Rough figures, taken from calculations and perturbed at random

Calculations on Sb on Si's site next to Te on Si's site in diamond cubic Si in Fd-3m with approximate DFT-HSE06 yield a transition level below conduction band (+2/+1) of 1.27 eV.

Calculations on a defect pair of F replacing O and Mg replacing Al in α-aluminum oxide with approximate DFT-HSE06 yield a transition level below conduction band (+1/0) of 8.02 eV.

With approximate DFT-HSE06, we obtain for Ag on Zn's site next to S on O's site in wurtzite ZnO in P63mc a transition level below conduction band (0/-1) of 1.25 eV.

With approximate DFT-HSE06, we obtain for a defect pair of N replacing O and Sc replacing Hf in monoclinic hafnia (remark: N_O–Sc_Hf(+3) has rearranged away from the named sites) a transition level below conduction band (+3/+2) of 4 eV.